Machine-learning estimates, not calculations

compound; method; remark; work of separation [J/m²]
tungsten (110)/nickel disilicide (110); ML-r²SCAN+rVV10; this method has passed no lab check, and failed one on pairs that react; 4.43
Pnma IrGe(101) on Cmc21 Bi2SiO5(110); ML-r²SCAN+rVV10; this method failed a lab check: work of separation; 1.22
LaPt2 (110) [Fd-3m] covered by cobalt digermanide (201) [Cmce]; ML-r²SCAN+rVV10; -; 2.71
SrSn (001) [Cmcm] covered by CuAu (110) [P4/mmm]; ML-r²SCAN+rVV10; -; 1.8
PrCd (111) [Pm-3m] covered by TiAlN2 (001) [P4/mmm] [rock salt (100)]; ML-r²SCAN+rVV10; -; 1.53
copper aluminum ditelluride (110) [I-42d] covered by scandium trialuminide (110) [Pm-3m]; ML-r²SCAN+rVV10; this method failed a lab check: work of separation; 1.48
SmSF (001) [P4/nmm] covered by copper aluminum diselenide (101) [I-42d]; ML-r²SCAN+rVV10; -; 0.41
Pm-3m SrHg(100) on Pca21 CoAsS(010); ML-r²SCAN+rVV10; this method failed a lab check: work of separation; 2.01
P6/mmm MgB2(0001) on Fm-3m Co2FeAl(111); ML-r²SCAN+rVV10; -; 4.55
tricalcium tungstate (001) [P21/c] covered by rubidium telluride (110) [Fm-3m]; ML-r²SCAN+rVV10; -; 0.53
Imma BaAg2(011) on P63/mmc Ti2InN(0001); ML-r²SCAN+rVV10; -; 2.1
P63/mmc TaS2(0001) on Pnma NiSi(001); ML-r²SCAN+rVV10; -; 1.34
YGa2 (11-20) [P6/mmm] covered by chromium aluminum carbide (0001) [P63/mmc]; ML-r²SCAN+rVV10; -; 3.83
silicon carbide (100) [F-43m] covered by SrTl (100) [Pm-3m]; ML-r²SCAN+rVV10; this method failed a lab check: work of separation; 3.27
TcP3 (100) [Pnma] covered by diniobium carbide (201) [Pnma]; ML-r²SCAN+rVV10; this method failed a lab check: work of separation; 3.25
Fm-3m Cu(110) on F-43m CdTe(110); ML-r²SCAN+rVV10; this method failed a lab check: work of separation; 1.24